Estimates for ideal, clean interfaces

ML-r²SCAN+rVV10 gives a cubic ZnSe(100)/orthorhombic ZnSiN₂(010) stack a work of separation of 0.8 J/m².
ML-r²SCAN+rVV10 predicts that R32 Ni3S2(01-12) on Cmce CoGe2(111) has a work of separation of 2.4 J/m².
ML-r²SCAN+rVV10 predicts that a hexagonal Re(0001)/TaN(101̄0) (P6̄m2) stack has a work of separation of 3.3 J/m².
ML-r²SCAN+rVV10 predicts that an orthorhombic HfSi₂(001)/cubic BaMoO₃(100) stack has a work of separation of 2 J/m².
ML-r²SCAN+rVV10 predicts that I4/mmm TiH2(101) on Pnma YScO3(110) (remark: this method failed a lab check: work of separation) has a work of separation of 1.3 J/m².
ML-r²SCAN+rVV10 predicts that a zinc-blende ZnTe(110)/orthorhombic KAuO₂(010) stack has a work of separation of 0.3 J/m².
ML-r²SCAN+rVV10 gives an orthorhombic Ru₄Si₃(001)/tetragonal PrSF(001) stack (remark: this method failed a lab check: work of separation) a work of separation of 1.5 J/m².
ML-r²SCAN+rVV10 gives an orthorhombic Cu₂GeTe₃(010)/trigonal SrMg₂N₂(101̄1) stack (remark: this method failed a lab check: work of separation) a work of separation of 0.7 J/m².
ML-r²SCAN+rVV10 predicts that I4/mcm Hf2Si(101) on P21212 Pd7Se4(100) has a work of separation of 3.9 J/m².
ML-r²SCAN+rVV10 gives a hexagonal LaCu₂(101̄1)/bcc Cr(110) stack a work of separation of 2.7 J/m².
ML-r²SCAN+rVV10 predicts that a cubic TmAu(110)/tetragonal GeO₂(110) stack (remark: this method failed a lab check: work of separation) has a work of separation of 2.4 J/m².
ML-r²SCAN+rVV10 gives a hexagonal CuS(0001)/hexagonal LaCu₂(101̄0) stack a work of separation of 3.5 J/m².
ML-r²SCAN+rVV10 gives a monoclinic AlNbO₄(110)/cubic CuCl(110) stack a work of separation of 0.5 J/m².
ML-r²SCAN+rVV10 predicts that a film of Ir(111) on baddeleyite-type HfO₂(001) (remark: this method failed a lab check: a work of adhesion's change between two substrates) has a work of separation of 1.5 J/m².
ML-r²SCAN+rVV10 predicts that a rhombohedral Ti₈C₅(0001)/bcc Na(111) stack has a work of separation of 1.4 J/m².
ML-r²SCAN+rVV10 gives Pm-3m LuPd(100) on I-42m V3S(110) a work of separation of 2.9 J/m².
ML-r²SCAN+rVV10 predicts that a cubic LaZn(111)/cubic MgAg(111) stack has a work of separation of 2.2 J/m².
ML-r²SCAN+rVV10 gives P63/mmc Hf3Al3C5(0001) on P-3m1 CaI2(0001) (remark: this method failed a lab check: work of separation) a work of separation of 0.3 J/m².
ML-r²SCAN+rVV10 predicts that a cubic Rb₂Te(110)/rhombohedral NaHoS₂(101̄4) stack has a work of separation of 0.3 J/m².
ML-r²SCAN+rVV10 gives an orthorhombic CoGe₂(110)/tetragonal ZnGeAs₂(110) stack (remark: this method failed a lab check: work of separation) a work of separation of 1.7 J/m².
ML-r²SCAN+rVV10 predicts that a tetragonal Zr₉S₂(101)/rhombohedral KTbS₂(101̄4) stack (remark: this method failed a lab check: work of separation) has a work of separation of 1.8 J/m².
ML-r²SCAN+rVV10 gives R-3m GaGeTe(0001) on P42/mnm TiO2(110) a work of separation of 0.2 J/m².
ML-r²SCAN+rVV10 predicts that a fcc Ag(100)/cubic ThN(100) stack has a work of separation of 1.8 J/m².
ML-r²SCAN+rVV10 predicts that an orthorhombic PtSi(100)/monoclinic TaSe₃(101̄) stack has a work of separation of 0.8 J/m².
ML-r²SCAN+rVV10 predicts that Fm-3m Ni(111) on Im-3m W(110) has a work of separation of 5.3 J/m².
ML-r²SCAN+rVV10 predicts that Im-3m Fe(110) on R-3m KYS2(10-14) (remark: this method failed a lab check: work of separation) has a work of separation of 1.1 J/m².
ML-r²SCAN+rVV10 predicts that a film of Ag(111) on C-ended Ti₃AlC(111) (remark: this method has passed no lab check, and failed one on pairs that react) has a work of separation of 2.3 J/m².
ML-r²SCAN+rVV10 predicts that a cubic C(100)/trigonal MgCl₂(0001) stack has a work of separation of 0.3 J/m².
ML-r²SCAN+rVV10 predicts that a cementite-type Cr₃C(011)/fcc Rh(110) stack has a work of separation of 5.4 J/m².
ML-r²SCAN+rVV10 predicts that an α-MoGe₂(001)/orthorhombic Pd₇Se₄(110) stack has a work of separation of 2.8 J/m².
ML-r²SCAN+rVV10 gives an orthorhombic Fe₃Al₂Si₄(010)/monoclinic ZrTe₃(001) stack a work of separation of 1.4 J/m².
ML-r²SCAN+rVV10 predicts that a fcc Al(111)/tetragonal CdSnP₂(110) stack (remark: this method failed a lab check: work of separation) has a work of separation of 1.1 J/m².